Machine-learning estimates, not calculations

Interstitial Te atoms [+2] in θ-Al2O3 was studied in surrogate r2SCAN, where its migration enthalpy equals 0.84 eV.

Within estimated r2SCAN, F on interstitial sites, q = +1 in SiO2 (space group P3221) (α-quartz) is found to have a migration energy of 1.18 eV.

Mobile interstitial As carrying total charge -1 in ZrSiO4 (zircon-type) was studied in estimated r2SCAN, where its energy barrier for diffusion (excluding formation) equals 0.55 eV.

Within surrogate r2SCAN, interstitially diffusing N, q = -1 in tetragonal ZrO2 is found to have a migration barrier of 1.35 eV.

Within estimated HSE06, Zn_i, q = +2 in AlAs (space group F-43m) (zinc-blende) is found to have a migration barrier of 0.55 eV.

Within estimated HSE06, mobile interstitial Fe with charge +2 in ZnSe (space group F-43m) (zinc-blende) is found to have a diffusion barrier of 0.59 eV.

Ca on Ti moving with a neighbouring V_Ti with charge -6 in rutile TiO2 was studied in ML-HSE06, where its migration barrier equals 1.87 eV.

Nb substituting N and migrating via a N vacancy in rock-salt ZrN was studied in ML-predicted r2SCAN, where its kinetic barrier to long-range diffusion equals 4.17 eV.

Cu_i [+1] in orthorhombic YF3 was studied in surrogate r2SCAN, where its long-range migration barrier equals 1.09 eV.

Within ML-estimated r2SCAN, O-site Se with an adjacent O vacancy in the 0 charge state in bixbyite Y2O3 is found to have a diffusion barrier of 2.98 eV.

Au atom at an interstitial site in the +1 charge state in HfO2 (polar orthorhombic) was studied in ML-estimated HSE06, where its migration barrier equals 1.22 eV.

W_Ru with a neighbouring V_Ru in Ru (space group P63/mmc) (hcp) was studied in ML-predicted r2SCAN, where its migration barrier equals 2.46 eV.